These calculated values have been blurred a little, so none is exact.

Using approximate HSE06, we find that the energy change on moving from the main interface site to an interstitial site in the interior of In<sub>0.5</sub>Ga<sub>0.5</sub>P for Cl as an interstitial at the interface of In0.5Al0.5P on In0.5Ga0.5P(001) (1.55×10¹⁴ per cm²) is 0.26 eV.
Using approximate r2SCAN, we find that the E(impurity at interface) − E(impurity in bulk Si) for a substitutional Mg impurity (Ge or Si site) at the Si<sub>0.75</sub>Ge<sub>0.25</sub>-on-Si(001) interface (0.84×10¹⁴ atoms/cm²) (remark: the alloy is an ordered stand-in) is about -0.26 eV.
The conduction-band edge of GaAs<sub>0.5</sub>Sb<sub>0.5</sub> above that of Al<sub>0.0625</sub>Ga<sub>0.9375</sub>As<sub>0.1875</sub>Sb<sub>0.8125</sub> that approximate HSE06 + SOC assigns to the Al<sub>0.0625</sub>Ga<sub>0.9375</sub>As<sub>0.1875</sub>Sb<sub>0.8125</sub>/GaAs<sub>1−x</sub>Sb<sub>x</sub> (x = 0.5) heterojunction on In<sub>0.5</sub>Al<sub>0.5</sub>As(110) is about -0.29 eV.
Estimated transition level ε(2-/4-) measured from the VBM for a defect pair of a substitutional Ga impurity at the Hf site and a substitutional Al impurity at the Zr site in HfZrO<sub>4</sub> (hafnium zirconate) (Pc, modeled as an ordered alloy) (remark: some electrons of Al_Zr–Ga_Hf(-4) may be the host's own; the host may rearrange around Al_Zr–Ga_Hf(-4)) (approximate HSE06): about 5.2 eV.
In approximate r2SCAN, the metastable transition level ε(-/2-) measured from the VBM associated with a defect pair of a N vacancy and a substitutional P impurity at the Si site in β-trisilicon tetranitride (P6<sub>3</sub>/m) (remark: P_Si–v_N can rearrange into a lower defect) is about 3.3 eV.
If approximate r²SCAN (Ansatz, on VASP's structure, k points: 4) is used for the phosphorus impurity in a cavity of the amorphous Ti<sub>0.50</sub>Si<sub>0.50</sub> overlayer at its contact with the silicon substrate (site 2, neighbouring 3 Ti and 5 Si, sample 23), the resulting change in n-type Schottky barrier height is about 0.05 eV.
Estimated conduction-band edge of ZrSe<sub>2</sub> above that of HfSe<sub>2</sub> for ZrSe2 on HfSe2 (approximate r²SCAN+rVV10 with HSE06 band edges): -0.1 eV.
The approximate r2SCAN data give the interfacial segregation energy relative to bulk In<sub>0.5</sub>Ga<sub>0.5</sub>As for O_As or O_P at the In<sub>0.5</sub>Ga<sub>0.5</sub>As/InP(001) interface (0.72×10¹⁴ atoms/cm²) as -0.20 eV.
The predicted E<sub>bind</sub> (energy released on pairing) for (C<sub>Si</sub>-Li<sub>i</sub>)<sup>•</sup> from C<sub>Si</sub><sup>×</sup> + Li<sub>i</sub><sup>•</sup> for a defect pair of the Li interstitial and a substitutional C dopant in diamond cubic elemental silicon, using approximate HSE06, is about 0.28 eV.
The approximate r2SCAN highest saddle-point energy for solute jumps for the S–vacancy pair moving on the N sublattice in ZrN (zirconium mononitride) (Fm-3m, rock-salt) is 3.80 eV.
Note that the approximate r²SCAN+rVV10 with HSE06 band edges electron injection barrier for AgMg (110)/BeO (10−10) is 4.56 eV.
For the E<sub>bind</sub> (energy released on pairing) for (Sn<sub>Hf</sub>-Sr<sub>Hf</sub>)′′ from Sn<sub>Hf</sub><sup>×</sup> + Sr<sub>Hf</sub>′′ for Sn on Hf's site next to Sr on Hf's site in monoclinic HfO2 (P21/c), the approximate PBE0 value is 0.3 eV.
Approximate HSE06 | the F–vacancy pair moving on the O sublattice in La<sub>2</sub>O<sub>3</sub> (lanthanum(III) oxide) (P-3m1, hexagonal, q=+1) (remark: At the highest saddle the closed shell isn't the lowest electronic state; In r2SCAN a state with 2 unpaired electrons is lower at the lowest form or the saddle, and no path was calculated in it) | migration energy barrier E<sub>m</sub> parallel to the (0 0 1) plane | 2.3 eV
Approximate HSE06 predicts the migration energy barrier E<sub>m</sub> parallel to the (0 0 1) plane for C migration by the interstitial mechanism in YOF (R-3m, rhombohedral, charge -2) (remark: At the highest saddle the closed shell isn't the lowest electronic state) to be about 2.6 eV.
